Compound, Symmetry, Case, Theory, Remark, Result
orthorhombic Cs5La4Mn3SbO17, Pna2_1, -, ML-r2SCAN, -, ε_s 15.0
monoclinic K2Ca2AsPSe8, P2_1/m, -, ML-r2SCAN, -, electronic contribution to the dielectric constant 5.05
MgPdAgAl, F-43m, -, ML-r2SCAN, -, free-carrier plasma frequency 8.24 eV
Ga3ScN4, Cmcm, -, ML-HSE06, -, estimated energy gap 3.05 eV
hexagonal MgNbCr3Te6, P-62m, -, ML-r2SCAN, -, room-temperature resistivity 148 uOhm cm
LaAuS2, P21/m, -, ML-r2SCAN+rVV10, -, effective mass of electrons 0.45 m_0
Ag2MgSiTe4, I-42m, Al on Mg's site, ML-r2SCAN+rVV10 with HSE06 band edges, further charges may be stable, charge-state transition level (+/0) referenced to the VBM 1.31 eV
triclinic Al2SbPSBr4, P-1, T = 300 K, ML-r2SCAN+rVV10, -, lattice thermal conductivity without isotope scattering 1.01 W/(m K)